Calculated results with some random noise added

Formula; System; Functional; +2/+1 level relative to the VBM [eV]
SiGe, ordered as zinc blende (the real alloy is random); P_Si-Sb_Si pair; approximate HSE06; 0.41